# Approximate values from a learned model for materials that may not exist (not simulated directly)

According to ML-r²SCAN with HSE06 band edges, CdSe (000-1) with a Ta2Si overlayer (remark: this method failed a lab check) has a Schottky barrier to the conduction band of 0.10 eV.
According to ML-r²SCAN with HSE06 band edges, diamond (110) with a CoZn13 overlayer (remark: this method failed a lab check) has a Schottky barrier to the conduction band of 4.25 eV.
At the ML-r²SCAN with HSE06 band edges level, ZnS (001) with a Nb3Rh overlayer (remark: this method failed a lab check) shows a Schottky barrier to the conduction band of 1.10 eV.
At the ML-r²SCAN with HSE06 band edges level, AlP (001) with a VPd3 overlayer (remark: this method failed a lab check) shows a Schottky barrier to the conduction band of 0.82 eV.
According to ML-r²SCAN with HSE06 band edges, ZrGa2 on InGaAs2(001) (remark: this method failed a lab check) has a Schottky barrier to the conduction band of -0.16 eV.
According to ML-r²SCAN with HSE06 band edges, F-terminated diamond (110) with a Ta2Ni overlayer (remark: this method failed a lab check) has a Schottky barrier to the conduction band of 0.87 eV.
At the ML-r²SCAN with HSE06 band edges level, diamond (001) with a Zr2Ni overlayer (remark: this method failed a lab check) shows a Schottky barrier to the conduction band of 4.04 eV.
At the ML-r²SCAN with HSE06 band edges level, ScCu on CdTe(001) (remark: this method failed a lab check) shows a Schottky barrier to the conduction band of 0.17 eV.
At the ML-r²SCAN with HSE06 band edges level, Si (111) with a Ca5Ag3 overlayer, with In segregation (remark: this method failed a lab check) shows a Schottky barrier to the conduction band of 0.54 eV.
According to ML-r²SCAN with HSE06 band edges, β-Ga2O3 (-201) with a Mo5Si3 overlayer (remark: this method failed a lab check) has a Schottky barrier to the conduction band of 0.07 eV.
According to ML-r²SCAN with HSE06 band edges, Si (111) with a TaRh3 overlayer, with Se segregation (remark: this method failed a lab check) has a Schottky barrier to the conduction band of 0.54 eV.
At the ML-r²SCAN with HSE06 band edges level, β-Ga2O3 (001) with a RuO2 overlayer (remark: this method failed a lab check) shows a Schottky barrier to the conduction band of 1.64 eV.
At the ML-r²SCAN with HSE06 band edges level, ScSb on Ge(110) (remark: this method failed a lab check) shows a Schottky barrier to the conduction band of 0.49 eV.
At the ML-r²SCAN with HSE06 band edges level, BP (001) with a TaC overlayer (remark: this method failed a lab check) shows a Schottky barrier to the conduction band of 1.02 eV.
At the ML-r²SCAN with HSE06 band edges level, PtSn4 on AlSb(001) (remark: this method failed a lab check) shows a Schottky barrier to the conduction band of 0.94 eV.
According to ML-r²SCAN with HSE06 band edges, c-BN (001) with a Nb3In overlayer (remark: this method failed a lab check) has a Schottky barrier to the conduction band of 3.42 eV.
According to ML-r²SCAN with HSE06 band edges, AlGaN2 (10-10) with a Co2Si overlayer (remark: this method failed a lab check) has a Schottky barrier to the conduction band of 1.88 eV.
According to ML-r²SCAN with HSE06 band edges, Rh2Sn on GaAs(110) (remark: this method failed a lab check) has a Schottky barrier to the conduction band of 0.66 eV.
At the ML-r²SCAN with HSE06 band edges level, LaPt5 on SiGe(001) (remark: this method failed a lab check) shows a Schottky barrier to the conduction band of 0.76 eV.
According to ML-r²SCAN with HSE06 band edges, TiSb2 on F-terminated diamond(110) (remark: this method failed a lab check) has a Schottky barrier to the conduction band of 0.86 eV.
At the ML-r²SCAN with HSE06 band edges level, RhSi on H-terminated diamond(001) (remark: this method failed a lab check) shows a Schottky barrier to the conduction band of 4.89 eV.
According to ML-r²SCAN with HSE06 band edges, ZnO (000-1) with an Er2Pt overlayer (remark: this method failed a lab check; 4f levels left out) has a Schottky barrier to the conduction band of -0.17 eV.
At the ML-r²SCAN with HSE06 band edges level, 4H-SiC (0001) with a NbN overlayer (remark: this method failed a lab check) shows a Schottky barrier to the conduction band of 1.48 eV.
According to ML-r²SCAN with HSE06 band edges, InGaP2 (110) with a V3Sn overlayer (remark: this method failed a lab check) has a Schottky barrier to the conduction band of 0.82 eV.